ML estimates for materials that may not exist (not simulated directly).

Crystal	Space group	Method	Best-axis ρλ [×10⁻¹⁶ Ω m²]
ScMgFeNi	P4mm	ML-r2SCAN	12
BaSc5Se6	C2/m	ML-r2SCAN	15
TmAg3B2	P6/mmm	ML-r2SCAN	10
Mg8Ga16Ni3Pt	Cmcm	ML-r2SCAN	14
Zr3WTe8	Imm2	ML-r²SCAN+rVV10	68
V3W2Cr4	P-3m1	ML-r2SCAN	10
Nb3Ga2Cu4Ge3As3	I212121	ML-r2SCAN	23
Y4Ru2GaSn	R-3m	ML-r2SCAN	17
La2Pd2GeP	P-6m2	ML-r2SCAN	18
SrZrCo2	C2/c	ML-r2SCAN	23
CoRh6Ge5	Immm	ML-r2SCAN	19
IrNbCo2	P21/m	ML-r2SCAN	15
Ta2V3Sb3	P63/mcm	ML-r2SCAN	29
Y6Zr6V10SbPb	P63/mmc	ML-r2SCAN	29
Th2Mg2Nb5Ga15	C2/m	ML-r²SCAN+rVV10	25
CeNi2Fe3	P6/mmm	ML-r2SCAN	12